Values estimated by a neural network for known or invented materials (not simulated directly)

We ran ML-DFT (r2SCAN) on La3Sb5S12 [I-43m] and found that its average electron effective mass is 1.7 m0.
We ran ML-r²SCAN+rVV10 on trigonal B2Se3 (boron selenide) [P-3m1] and found that its average electron effective mass is 0.4 m0.
We ran ML-r²SCAN+rVV10 on monoclinic CaHgSBr6 [C2] and found that its average electron effective mass is 1.8 m0.
When rhombohedral Ba4Sr3La3Si2P5 [R-3m] is calculated with ML-r²SCAN+rVV10, the average electron effective mass is 0.4 m0.
We ran ML-DFT (r2SCAN) on orthorhombic Cs2K2YF7 [Fmmm] and found that its average electron effective mass is 0.5 m0.
We ran ML-DFT (r2SCAN) on triclinic Lu5CdSc5SiO18 [P1] and found that its average electron effective mass is 0.8 m0.
When Al7Ga7O4F34 [P-1] is calculated with ML-DFT (r2SCAN), the average electron effective mass is 0.6 m0.
We ran ML-DFT (r2SCAN) on orthorhombic ZnZrWO6 [Pbcn] and found that its average electron effective mass is 2.3 m0.
When tetragonal Cs2HfI2Cl4 [I4/mmm] is calculated with ML-r²SCAN+rVV10, the average electron effective mass is 2.0 m0.
When triclinic TbCuW2O8 [P-1] is calculated with ML-DFT (r2SCAN), the average electron effective mass is 2.3 m0.
When monoclinic YSn4Hg6I6Cl11 [P21] is calculated with ML-r²SCAN+rVV10, the average electron effective mass is 0.8 m0.
When triclinic K2VS3 [P-1] is calculated with ML-r²SCAN+rVV10, the average electron effective mass is 5 m0.
When Hf3Ir2O3F15 [P-1] is calculated with ML-DFT (r2SCAN), the average electron effective mass is 15 m0.
We ran ML-DFT (r2SCAN) on NaPb2BiSe4 [P2/m] and found that its average electron effective mass is 0.17 m0.
When monoclinic C6H16Br2GeP2 [C2/c] is calculated with ML-r²SCAN+rVV10, the average electron effective mass is 1.5 m0.
We ran ML-DFT (r2SCAN) on La2ZnSiO6 [R-3] and found that its average electron effective mass is 1.5 m0.
We ran ML-DFT (r2SCAN) on cubic MgCr2Te4 [Fd-3m] and found that its average electron effective mass is 0.6 m0.
We ran ML-DFT (r2SCAN) on triclinic Na2GdSiAs2Pt2S11 [P-1] and found that its average electron effective mass is 1.7 m0.
We ran ML-DFT (r2SCAN) on KMg2Zn2As3 [P-1] and found that its average electron effective mass is 0.21 m0.
When monoclinic HgCd2S3 [Cc] is calculated with ML-r²SCAN+rVV10, the average electron effective mass is 0.11 m0.
When monoclinic HgMg2S3 [Cc] is calculated with ML-r²SCAN+rVV10, the average electron effective mass is 0.26 m0.
We ran ML-r²SCAN+rVV10 on orthorhombic N6H6 [Pbca] and found that its average electron effective mass is 2.1 m0.
When trigonal Sr3Al2HfO8 [P-3m1] is calculated with ML-DFT (r2SCAN), the average electron effective mass is 0.5 m0.
When monoclinic Rb3UCl6 [P21/c] is calculated with ML-r²SCAN+U+rVV10, the average electron effective mass is 1.9 m0.
When Li2Tl4BiAsCl12 [Cm] is calculated with ML-r²SCAN+rVV10, the average electron effective mass is 0.9 m0.
We ran ML-DFT (r2SCAN) on triclinic Rb5Ca3Zr2Tl3F22 [P-1] and found that its average electron effective mass is 1.7 m0.
When monoclinic Ba3ScMo2O9 [Cm] is calculated with ML-r²SCAN+U, the average electron effective mass is 1.9 m0.
We ran ML-DFT (r2SCAN) on monoclinic CsCuPdF5 [P21/m] and found that its average electron effective mass is 9 m0.
When rhombohedral KVBr6 [R-3] is calculated with ML-r²SCAN+rVV10, the average electron effective mass is 1.3 m0.
We ran ML-DFT (r2SCAN) on orthorhombic NaFe3O4Br2 [Amm2] and found that its average electron effective mass is 15 m0.
When FrCaAlF6 [Imma] is calculated with ML-DFT (r2SCAN), the average electron effective mass is 0.5 m0.
When triclinic PmScVSiRuO10 [P1] is calculated with ML-r²SCAN+rVV10, the average electron effective mass is 7 m0.